Estimates for ideal, clean interfaces

Crystal & Theory & Remark & Interfacial work of separation [J m-2] \\
\hline
TbAs(100) covered by TaS$_{2}$(0001) & ML-r²SCAN+rVV10 & - & 1 \\
K$_{3}$AuO(110) covered by cubic ZrO$_{2}$(110) & ML-r²SCAN+rVV10 & - & 0.7 \\
P-6m2 WC(10-10) on P42/nmc Zn3P2(001) & ML-r²SCAN+rVV10 & this method failed a lab check: work of separation & 1.7 \\
tetragonal GeO$_{2}$(101) covered by RuO$_{2}$(100) & ML-r²SCAN+rVV10 & this method failed a lab check: work of separation & 2.3 \\
R-3m Bi(01-12) on P21/c Pt5Se4(001) & ML-r²SCAN+rVV10 & - & 0.9 \\
K$_{3}$OI(110) covered by Ba$_{2}$ZnBi$_{2}$(010) & ML-r²SCAN+rVV10 & - & 0.3 \\
GaP(100) covered by Cu$_{3}$Au(100) & ML-r²SCAN+rVV10 & this method failed a lab check: work of separation & 2.7 \\
NbAu$_{2}$(10$\bar{1}$1) covered by LuPd(110) & ML-r²SCAN+rVV10 & - & 3.3 \\
Sr$_{3}$P$_{2}$O$_{8}$(0001) covered by Ta$_{2}$AlC(0001) & ML-r²SCAN+rVV10 & this method failed a lab check: work of separation & 0.5 \\
Pm-3m LuMg(111) on Fd-3m YIr2(111) & ML-r²SCAN+rVV10 & - & 4.6 \\
SrMg(100) covered by ZrNi$_{3}$(10$\bar{1}$0) & ML-r²SCAN+rVV10 & - & 2.8 \\
Ti$_{2}$AlN(0001) covered by Gd$_{2}$BiO$_{2}$(103) & ML-r²SCAN+rVV10 & - & 3 \\
SnF$_{3}$(111) covered by Nb(110) & ML-r²SCAN+rVV10 & this method failed a lab check: work of separation & 1.7 \\
Pa-3 PdAs2(100) on Cmcm NiB(110) & ML-r²SCAN+rVV10 & - & 2.2 \\
Mg$_{3}$Sb$_{2}$(0001) covered by BeO(10$\bar{1}$0) & ML-r²SCAN+rVV10 & - & 1 \\
Se(10$\bar{1}$0) covered by BaAgP(0001) & ML-r²SCAN+rVV10 & - & 1 \\